Predictions of a model fitted to DFT (not first-principles results)

We ran ML-HSE06 on CaGeSe (Pca2₁) and found that its electronic contribution to the dielectric constant is 11.
When the amorphous Sc₀.₈In₀.₂O₁.₅/Si interface is calculated with ML-r2SCAN with hybrid band edges (remark: a learned potential made the glass; this method failed a lab check), the electron injection barrier is 0.9 eV.
When the neutral S vacancy in CaSn₇(SCN)₈F₈ (Cm) (in the sulfur-rich limit) is calculated with ML-r²SCAN, the defect formation energy is 1.4 eV.
We ran ML-r2SCAN with HSE06 band edges on the O vacancy in La₂WO₆ (P2₁2₁2₁) (remark: further charges may be stable) and found that its trap level Et − Ev (+1/0) is 4.1 eV.
We ran an ML model of a dielectric-dependent hybrid+SOC on the junction between β-Al₀.₅In₀.₂₅Ga₁.₂₅O₃ and β-(AlₓGa₁₋ₓ)₂O₃ (x = 0.75), coherently strained to (−201)-oriented β-In₀.₅Ga₁.₅O₃ (remark: this method failed a lab check) and found that its valence-band offset (β-Al₀.₅In₀.₂₅Ga₁.₂₅O₃ minus β-Al₁.₅Ga₀.₅O₃) is 0.4 eV.
We ran ML-LDA on the (10-10) surface of Ca5Si3 (P63/mcm) and found that its work function φ is 3.0 eV.
When amorphous Si54B18Mo15Sc13 oxide is calculated with ML-r2SCAN with HSE06's shift (remark: a learned potential made the glass; this method failed a lab check), the predicted band gap energy by the Tauc method is 4.6 eV.
When Se₀.₅₂Ge₀.₃₈Sn₀.₁ glass is calculated with ML-r2SCAN with HSE06's shift (remark: a learned potential made the glass; this method failed a lab check), the predicted band gap energy by the Tauc method is 0.9 eV.
We ran ML-r2SCAN+rVV10 on Ia-3 Sc2O3(100) on R-3 Y6WO12(01-12) (remark: this method failed a lab check) and found that its ideal work of separation is 2.5 J/m^2.
When the AlN (0001)–TiB interface is calculated with ML-r²SCAN, the interfacial energy γ is 2.2 J/m^2.
We ran ML-r2SCAN and HSE06 on K₁₆Hf₃ZrO₁₆ (C2) and found that its ε(0) is 8.
We ran an ML model of the study of adsorption in HSE06 (starting from r2SCAN's structures) on the SrTiRh (1 1 0) surface (P2₁2₁2₁) and found that its HSE06-calculated hydrogen adsorption energy ΔE_H is -0.8 eV.
When Sn₀.₈Sr₀.₂Ox glass is calculated with ML-r2SCAN+rVV10 (remark: a learned potential made the glass), the E-modulus is 103 GPa.
We ran ML-r²SCAN on NaLa₇Ge₃Te₅ (P2₁/m) and found that its E_f is -1.5 eV/atom.
When Ag₂P (P-62m) is calculated with ML-r²SCAN, the average linear thermal expansion coefficient at 300 K is 22 10⁻⁶/K.
When the MgTi₂Nb₄Mo (1 0 -1) surface (C2/m) is calculated with ML-r²SCAN, the work function φ is 3.7 eV.
We ran ML-r²SCAN on Co5Cr2 (C2/c) and found that its shear modulus of elasticity is 91 GPa.
When Si0.53125Ge0.46875/Si0.0625Ge0.84375Sn0.09375 on Si0.5Ge0.5(001) is calculated with ML-HSE06+SOC (remark: this method failed a lab check), the conduction-band offset (Si₀.₀₆₂₅Ge₀.₈₄₃₇₅Sn₀.₀₉₃₇₅ minus Si₀.₅₃₁₂₅Ge₀.₄₆₈₇₅) is 0.2 eV.
When Pd as a dilute alloying solute in fcc Cu is calculated with ML-r²SCAN, the enthalpy of dissolution of the solute from its elemental form is -0.3 eV.
When CuWO₄ (C2/m) is calculated with ML-r2SCAN+U+rVV10, the predicted band gap Eg is 2.1 eV.
When LaYSe₃O₁₂ (Pm) is calculated with ML-HSE06, the electronic contribution to the dielectric constant is 2.6.
When I-42d CuAlS2(101) on I-42d CuGaSe2(110) is calculated with ML-r2SCAN+rVV10 with HSE06 band edges, the valence-band offset (CuAlS₂ minus CuGaSe₂) is -0.5 eV.
We ran an ML model of a dielectric-dependent hybrid+SOC on β-Al1.5In0.25Ga0.25O3/β-Al0.75In0.25GaO3 on β-Al0.75Ga1.25O3(010) (remark: this method failed a lab check) and found that its valence-band offset (β-Al₁.₅In₀.₂₅Ga₀.₂₅O₃ minus β-Al₀.₇₅In₀.₂₅GaO₃) is -0.2 eV.
When the Hg₂BiAsO₆ (1 0 0) surface (C2/m) (from the bulk band edges) is calculated with ML-r²SCAN, the ionization potential (IP) is 5.8 eV.
When As in Ir at 550 K is calculated with ML-r²SCAN, the Gibbs energy of GB segregation is -1.1 eV.
We ran an ML model of a dielectric-dependent hybrid+SOC on β-Ga2O3/β-In0.5Lu1.5O3 on β-AlGaO3(−201) (remark: this method failed a lab check) and found that its conduction-band offset (β-In₀.₅Lu₁.₅O₃ minus β-Ga₂O₃) is 1.0 eV.
When Sc₁₂Si₅Ni₂S₂₉ (P3) is calculated with ML-r²SCAN, the effective mass (holes) is 12 m0.
We ran ML-r2SCAN+rVV10 with HSE06 band edges on Mg-site Co in ordered Mg₀.₅Zn₀.₅Se (Pmn2₁) (remark: further charges may be stable) and found that its trap level Et − Ev (+1/0) is 0.1 eV.
We ran ML-HSE06+SOC on the junction between AlAs₁₋ₓSbₓ (x = 0.75) and GaP₁₋ₓSbₓ (x = 0.3125), coherently strained to (110)-oriented Ge (remark: this method failed a lab check) and found that its valence-band offset (AlAs₀.₂₅Sb₀.₇₅ minus GaP₀.₆₈₇₅Sb₀.₃₁₂₅) is 0.3 eV.
When Al₀.₈Si₀.₀₈Y₀.₀₇Sc₀.₀₅Ox glass is calculated with ML-r²SCAN (remark: a learned potential made the glass), the E_form is -3.2 eV/atom.
When Ca-site La in CaZn₂Sb₂ (Cmm2) (growth conditions giving the lowest defect formation energy) is calculated with ML-r2SCAN+rVV10 with HSE06 band edges (remark: further charges may be stable), the ΔHf (EF = E_VBM + Eg/2) is 0.5 eV.
We ran an ML model of a dielectric-dependent hybrid+SOC on the junction between LaₓBi₁₋ₓScO₃ (x = 0.5) and YₓBi₁₋ₓScO₃ (x = 0.5), coherently strained to (001)-oriented SrTiO₃ (remark: this method failed a lab check) and found that its conduction-band offset (Y₀.₅Bi₀.₅ScO₃ minus La₀.₅Bi₀.₅ScO₃) is 0.5 eV.